ML estimates for materials that may not exist (not first-principles results)

Compound & Symmetry & Method & Bulk modulus (K) [GPa] \\
\hline
Y4Zn6NiPt5 & P4mm, #99 & ML-r2SCAN meta-GGA & 120 \\